Machine-learning estimates, not calculations

compound & space group & system & theory & remark & result \\
\hline
4H-SiC & P63mc & Ti on Si's site next to interstitial Mn & ML-predicted HSE & shallow levels aren't counted & transition level ε(2+/+) measured from the VBM 1.01 eV \\
HZO (HfZrO4) & Pc & vacancy–F complex (V_Zr–F_i), ordered alloy & ML-estimated HSE & shallow levels aren't counted & transition level ε(-/3-) measured from the VBM 1.94 eV \\
zinc blende gallium arsenide & F-43m & Hf_i diffusion, neutral charge state & surrogate HSE & - & migration barrier 1.64 eV \\
sapphire (alumina) & - & Nb–H complex (Nb_Al–H_i) & surrogate HSE & shallow levels aren't counted & transition level ε(2+/+) measured from the VBM 3.62 eV \\